AsO₃ (space group Pm), T/K = 300 | ML-r2SCAN+rVV10 | lattice thermal conductivity κ_pure of isotopically pure material: 8.3 W m⁻¹ K⁻¹
Ir₂SiTe₃(102̄) slab (space group P2₁) | ML-r2SCAN+rVV10 | ionization energy: 5.01 eV
Cd(OH)Br (space group Pnma), hydrogen vacancy (V_H) | ML-r2SCAN with HSE06 band edges (remark: further charges may be stable) | trap level Et − Ev (+/0): 0.94 eV
Pb(111)/Ta₂O₅(100) (B-type pentoxide type) stack | ML-r2SCAN+rVV10 with HSE06 band edges | electron barrier height: 0.40 eV
La₁₂ZrN₇ (space group R3̄), interchange of one La atom and one Zr atom, charge: 0 | ML-r2SCAN meta-GGA | total energy change on exchanging the positions of two nearby atoms: 0.56 eV
Y₅Ag₂Ga₂ (space group Cmce) | ML-r2SCAN meta-GGA | plasma frequency: 2.01 eV
Mn2BBi (space group P63/mmc), (10-10) surface | ML-r2SCAN meta-GGA | vacuum work function: 4.21 eV
R-3m HgIn(10-14) on R-3m Sb2Te3(0001) | ML-r2SCAN+rVV10 (remark: this method failed a lab check) | work of separation (WoS): 0.48 J m⁻²